Approximate values from a learned model for possibly hypothetical materials (not first-principles results).

When amorphous Zr46Si21Ni18Ti15 oxide is calculated with ML-r2SCAN with HSE06's shift (remark: a learned potential made the glass; this method failed a lab check), the estimated band gap energy by the Tauc method is 4.43 eV.
We ran ML-r2SCAN with HSE06's shift on Sn₀.₀₅Ge₀.₂₃Se₀.₇₂ glass (remark: a learned potential made the glass; this method failed a lab check) and found that its estimated band gap energy by the Tauc method is 1.59 eV.
When Ta₀.₈₁Ge₀.₁₂Ba₀.₀₇O₂.₃₃₅ glass is calculated with ML-r2SCAN with HSE06's shift (remark: a learned potential made the glass; this method failed a lab check), the estimated band gap energy by the Tauc method is 4.74 eV.
We ran ML-r2SCAN with HSE06's shift on amorphous Hf72Nb16Zr12 oxide (remark: a learned potential made the glass; this method failed a lab check) and found that its estimated band gap energy by the Tauc method is 4.44 eV.